- CsRbPdCl₄ (R3m, No. 160), temperature: 300 K: ML-r²SCAN+rVV10 isotopically pure lattice thermal conductivity 0.5 W/(m K)
- NaLiMgTe2 (P3m1): ML-r²SCAN+rVV10 mean lattice thermal conductivity with one isotope of each element at 300 K by the Boltzmann equation in r2SCAN 2.3 W/(m K)
- Cs₅Th₃Ga₂Sn₃P₁₁ (P1̄, No. 2), temperature: 300 K: ML-r²SCAN isotopically pure lattice thermal conductivity 1.1 W/(m K)
- HfZr₇Ti₄O₂₄ (P4₂/mnm, No. 136): ML-r²SCAN mean lattice thermal conductivity with one isotope of each element at 300 K by the Boltzmann equation in r2SCAN 3 W/(m K)
- Sr₃GaN₃ (Cmcm, No. 63), temperature: 300 K: ML-r²SCAN isotopically pure lattice thermal conductivity 4 W/(m K)
- Tl₂Eu₂Pb₂Mg₃Ge₄S₁₆ (I4̄2d, No. 122), temperature: 300: ML-r²SCAN mean lattice thermal conductivity with one isotope of each element at 300 K by the Boltzmann equation in r2SCAN 0.4 W/(m K)
- Ga₄Rh₂O₉ (P6₃22, No. 182): ML-r²SCAN mean lattice thermal conductivity with one isotope of each element at 300 K by the Boltzmann equation in r2SCAN 15 W/(m K)
- RbYCd₄Te₅S (R3m, No. 160): ML-r²SCAN+rVV10 mean lattice thermal conductivity with one isotope of each element at 300 K by the Boltzmann equation in r2SCAN 1.0 W/(m K)